Estimated by a model fitted to DFT

ML-predicted r²SCAN+rVV10 run on Pm-3n Nb3Te(111) on Fddd TiSi2(001) finished: W_sep = 3.6 J m-2
ML-predicted r²SCAN+rVV10 run on Fm-3m ThN(111) on Pm-3m NdHg(100) finished: W_sep = 2.5 J m-2